Machine-learning estimates, not calculations

Compound & Theory & Remark & Result \\
\hline
Pm-3m Ni3Si(110) on I4/mcm Nb5Si3(100) & ML-r2SCAN+rVV10 & - & work of separation per unit area 5.1 J/m2 \\
LaScO$_3$(010) with an Y(0001) overlayer & ML-r2SCAN+rVV10 & this method failed a lab check: a work of adhesion's change between two substrates & interface separation energy 2.3 J/m2 \\
MAX-phase Ti$_2$GaN(0001)/monoclinic Pt$_3$Si(110) stack & ML-r2SCAN+rVV10 & - & work of separation per unit area 5.3 J/m2 \\
rhombohedral HgIn(01$\bar{1}$2)/monoclinic MoO$_2$(10$\bar{1}$) stack & ML-r2SCAN+rVV10 & - & work of separation per unit area 0.9 J/m2 \\
rhombohedral IrF$_3$(0001)/rhombohedral Fe$_2$O$_3$(0001) stack & ML-r2SCAN+rVV10 & - & work of separation per unit area 2.5 J/m2 \\
hexagonal ZrB$_2$(10$\bar{1}$1)/cubic KCl(100) stack & ML-r2SCAN+rVV10 & this method failed a lab check: work of separation & work of separation per unit area 0.5 J/m2 \\
cubic ScPt(111)/hexagonal SrPd$_5$(11$\bar{2}$1) stack & ML-r2SCAN+rVV10 & - & work of separation per unit area 3.1 J/m2 \\
Sc(0001) on BaSO4(100) (baryte structure) & ML-r2SCAN+rVV10 & this method failed a lab check: a work of adhesion's change between two substrates & interface separation energy 1.1 J/m2 \\